La2AgPt16 (R3m) by ML-r2SCAN -> solar absorptance at zero transmittance 33 %
YInSe (I4/mmm) by ML-r2SCAN -> solar absorptance at zero transmittance 47 %
La3ScZn (C2/m) by ML-r2SCAN -> solar absorptance at zero transmittance 34 %
La2Rh3InGa4 (P-4m2) by ML-r2SCAN -> solar absorptance at zero transmittance 39 %
Nb4CoNi (I422) by ML-r2SCAN -> solar absorptance at zero transmittance 34 %
cobalt mononitride (P42/mnm) by ML-r2SCAN -> solar absorptance at zero transmittance 36 %
Bi5GaSe5 (C2/m) by ML-r²SCAN+rVV10 -> solar absorptance at zero transmittance 46 %
Sr3Pt4Cd7 (C2/m) by ML-r2SCAN -> solar absorptance at zero transmittance 34 %